RbAgTe (P4/nmm) was studied in ML-r²SCAN+rVV10 shifted to the HSE06 gap, where its refractive index at 589 nm (E ⊥ c) equals 2.74.